Neural-network predictions for known or invented materials (not calculations):

Formula	Symmetry	Case	Functional	Remark	Result
Pm-3m PdCu3(111) on Pnnm FeP2(010)	-	-	ML-r²SCAN+rVV10 with HSE06 band edges	this method failed a lab check	electron injection barrier 0.38 eV
Ag2CdSnSe3S	Cm, No. 8	Al_{Sn}, under the most favorable growth conditions for the defect	ML-r²SCAN+rVV10 with HSE06 band edges	further charges may be stable	defect formation energy at mid-gap 0.65 eV
La2CuGe3	P-6m2	-	ML-r²SCAN	-	bare plasma frequency ωpl 3.16 eV
tricalcium tungstate (10-4) surface	P1, No. 1	-	ML-r²SCAN	-	valence band maximum below the vacuum level 5.28 eV